Approximate values: calculated results with some random noise added.

Turning to Sc migration by the vacancy mechanism in La2O3 (P-3m1, hexagonal, on La's site, paired with a vacancy of La, charge -3), the approximate HSE06 ΔE_m for migration in the (0 0 1) plane amounts to 1.86 eV.
Approximate HSE06 | diffusion of interstitial carbon in diamond-cubic Ge (Fd-3m, q=0, unpaired electrons: 2) | migration energy (E_m) for three-dimensional transport | 0.5 eV
In the approximate HSE06 description of Al migration by the interstitial mechanism in ZnTe (F-43m, zinc-blende, charge +3) (remark: In r2SCAN a form with the displaced host atom further from the guest, or the host further rearranged, lies up to 0.5 eV below the lowest compact form), the migration energy (E_m) for three-dimensional transport is about 1.24 eV.
Question: For diffusion of interstitial manganese in monoclinic ZrO2 (P21/c, q=+2, unpaired electrons: 3) (remark: If the spin changes on the way, to 5 unpaired electrons, the barrier in r2SCAN could be as low as 2.84 eV; If the spin changes on the way, to 5 unpaired electrons, the barrier in HSE06 could be as low as 2.46 eV), what is the barrier to migration in the [1 0 1] direction in approximate HSE06? Answer: 2.91 eV.
The ΔE_m for migration in the (1 0 0) plane for diffusion of interstitial cobalt in monoclinic ZrO2 (P21/c, q=+3, unpaired electrons: 2) (remark: If the spin changes on the way, to 4 unpaired electrons, the barrier in r2SCAN could be as low as 2.93 eV), according to approximate HSE06, is about 2.71 eV.
Approximate HSE06 | C migration by the interstitial mechanism in InP (F-43m, zinc-blende, charge +2) | migration energy (E_m) for three-dimensional transport | about 1.38 eV
We consider migration of the Pt_Ir–V_Ir pair in fcc Ir (Fm-3m), for which the approximate r2SCAN migration energy (E_m) for three-dimensional transport is about 2.15 eV.
If approximate r2SCAN is used for migration of the Ti_Y–V_Y pair in rhombohedral YOF (R-3m, q=-2) (remark: In r2SCAN the search met a form with two or more host atoms on other elements' sites, 2.3 eV under the path's top; The lowest form's or the saddle's largest moves, in the smaller cell and then in HSE06, add up to over 0.8 Å, so HSE06's value is less sure), the resulting ΔE_m for migration in the (0 0 1) plane is 3.42 eV.
For the barrier to migration in the [0 1 0] direction for migration of the S_O–V_O pair in monoclinic ZrO2 (P21/c, q=0) (remark: In HSE06, in the smaller cell, the end of a hop relaxed to below the form that HSE06's barrier counts from, so that barrier may be too low by about 0.1 eV), the approximate HSE06 value is 2.5 eV.
System: B migration by the interstitial mechanism in YF3 (Pnma, orthorhombic, charge -1, unpaired electrons: 2) (remark: In HSE06 the form with 0 unpaired electrons is 0.13 eV lower, and its own barrier is 1.29 eV); functional: approximate HSE06; ΔE_m for migration in the (1 0 0) plane: 0.82 eV.
